Surrogate-model predictions

According to surrogate r2SCAN+rVV10, R-3m Y2C(0001) on Ibam SiS2(100) (remark: this method failed a lab check: work of separation) has a separation work of 1.72 J/m².
According to surrogate r2SCAN+rVV10, Im-3m Nb(111) on Fm-3m Co(100) has a separation work of 4.35 J/m².
According to surrogate r2SCAN+rVV10, a tetragonal Mo5Si3(100)/hexagonal Hf(10-10) stack has a separation work of 4.59 J/m².
According to surrogate r2SCAN+rVV10, a tetragonal Nb5Ge3(110)/rhombohedral BaSnF6(10-10) stack (remark: this method failed a lab check: work of separation) has a separation work of 1.38 J/m².